Crystal; Symmetry; Method; Remark; Result
Bi2SeO6; Aea2, No. 41; ML-DFT-HSE06; -; estimated bandgap energy 3.5 eV
monolayer arsenene on Ag(100); -; ML-r²SCAN+rVV10; -; unrelaxed interfacial cleavage energy 0.8 J m⁻²
Sn(100) on TaB(111) (CrB structure); -; ML-r²SCAN+rVV10; this method failed a lab check; reversible work per unit area to separate the interface into two free surfaces 2.3 J m⁻²
Cd2Ga2Te2Se3; P-3m1, No. 164; ML-rev-vdW-DF2; -; estimated bandgap energy 0.1 eV